- Sc$_{18}$Mo$_{2}$SeO$_{36}$ in P$\bar{3}$: ML-r2SCAN shifted to the HSE06 gap Abbe value 23.8
- C$_{22}$H$_{27}$Cl$_{2}$PBa in C2: ML-r2SCAN+rVV10 shifted to the HSE06 gap Abbe value 30.4